A machine-learned model estimated all of the following values to approximate the stated functional; they are not calculations or measurements. Some random noise has been added.

Within the ML-predicted DFT-HSE06 approximation, the binding energy of the complex (energy released on pairing) for neutral pair from neutral constituents for Cd on Si's site next to Zr on Si's site in zinc-blende SiGe (F-43m, an ordered alloy) takes the value 0.70 eV.
In this work, the work of adhesion (energy per area to part the interface into relaxed surfaces, leaving the impurity where the energy is lower) for Mo(110) on TiO2-terminated SrTiO3(001) with 8.2 atoms/nm² of O between them (remark: not checked against measurements) at the ML-predicted DFT-r2SCAN level is 0.8 J/m2.
Turning to a film of Pd(001) on Sr-terminated SrHfO3(101) with C at a dose of 6.0e14 cm^-2 at the interface (remark: this method failed a lab check: a work of adhesion's change between two substrates), the ML-predicted r2SCAN+rVV10 separation energy per unit area (after relaxation, impurity kept on the side that minimizes the energy) amounts to about 1.3 J/m2.
Checked the ML-predicted DFT-HSE06 total association energy (energy released when the vacancy and all dopants come together, all species neutral) for the vacancy-dopant cluster AlTeV in α-Ge and got 3.24 eV.
The interface segregation energy (lowest-energy interface site minus semiconductor bulk site) that ML-predicted DFT-r2SCAN assigns to an interstitial Mo atom at the Li/Si(001) interface (remark: an idealized interface) is -1.0 eV.
Turning to Cl on S's site next to Sb on S's site in zinc-blende ZnS (F-43m), the ML-predicted DFT-HSE06 E_bind (positive if bound) for neutral pair from neutral constituents amounts to about 2.67 eV.
For a system consisting of a film of TiN(001) on YTaO4(010) with 3.7e14 H atoms per square centimetre at the interface (remark: not checked against measurements), the ML-predicted DFT-r2SCAN relaxed work of adhesion is 0.4 J/m2.
Modelling the complex formed by an interstitial scandium atom and a rhenium-for-beryllium substitution (Sc_i–Re_Be) in wurtzite BeO with ML-predicted DFT-HSE06, one finds that the binding energy of the complex (energy released on pairing) for neutral pair from neutral constituents is 0.7 eV.
The relaxed separation work (lower of the values for leaving the impurity on the film or on the substrate) obtained with ML-predicted DFT-r2SCAN for Tl(0001) bonded to Ti2N(110) with 1.1e15 N atoms per square centimetre in between (remark: not checked against measurements) is about 0.3 J/m2.
ML-predicted DFT-HSE06 puts the binding energy (positive if they attract) (between neutral defects) for the Hf_i–Mg_Si center in silicon (Si) at 2.2 eV.
For the segregation energy per atom (most stable interface position minus a position inside the semiconductor) for an interface between TiGe2 (C54) and Ge(111) containing substitutional N on the Ge site (remark: an idealized interface), the ML-predicted DFT-r2SCAN value is -3.0 eV.
Q: What is the ML-predicted DFT-HSE06 E$_{b}$ (positive means attraction) for neutral defects for a $\mathrm{Ge_{Si}}$-$\mathrm{Sc_{i}}$ pair in Si? A: -0.06 eV.
The predicted neutral-state binding energy for the Na adatom adjacent to an adsorbed Co atom in 1L WS2, using ML-predicted DFT-HSE06, is 1.1 eV.
According to ML-predicted DFT-HSE06, the total binding energy for a vacant site bordered by two In and two S in substitutional positions in elemental silicon-I (remark: all defects neutral) equals 8.04 eV.
The interfacial segregation energy (energy at the preferred interface site, taking the semiconductor interior as zero) obtained with ML-predicted DFT-r2SCAN for As on the Ge sublattice at the EuSi2/Ge(110) interface (remark: an idealized interface) is -1.7 eV.
